Estimates, from a fitted model

Columns: ML-estimated fundamental band gap [eV]; ML-estimated thermal conductivity [W/(m K)]
NaHTe4 is 1.10, 0.77
ZnB1.6C0.4 is 1.58, 15.2
ZnCu3Ti4O12 is 1.84, 3.06
GdFe(SbO4)2 is 2.54, 3.61
CaAlBO3F2 is 8.14, 4.33
V3Sb(CoO4)3 is 1.88, 2.48
Cs2AgHg0.66Sb0.34I6 is 1.52, 0.264
Ne0.92O0.08 is 14.62, 3.49
Ba0.58K0.42SbO3 is 2.99, 3.11
Ir2P2O7 is 2.59, 10.5
P0.9Ge0.1 is 1.25, 5.6
Cs1.2Rb0.8ReCl6 is 2.15, 0.67
ZnCo2Se4 is 0.61, 3.15
MnAs0.08Sb1.92O6 is 1.94, 7.4
Ba0.93Ni0.07O is 3.13, 1.22
RbTa4S10 is 1.11, 1.96
I8C2SeO2N4Cl2 is 1.78, 0.87
K3Nb2AsS0.02Se10.98 is 1.51, 0.74
Bi4SnS7 is 0.82, 0.77
YTlS2 is 2.08, 1.46
Na3BiS3 is 2.06, 0.91
Mg3As2S8 is 2.51, 2.27
Nd2.7Pr0.3WCl3O6 is 3.53, 1.35
Hg3AsS3.2Se0.8Br (No. 186) is 2.29, 0.410
BaYSi3.6Zr0.4N7 is 4.41, 4.81
Rb8.55Na0.45Sm13S24 is 3.26, 1.63
Si0.5Ge0.5Bi12O20 (I23) is 3.26, 1.08
Sr3Al3P5 is 1.93, 3.43
Mg2V2OsO9 is 1.39, 3.14
Ga2SnTe is 0.62, 5.3
As0.46F0.54 is 3.11, 1.81
Sr1.94Ba0.06Cr2O5 is 2.05, 3.22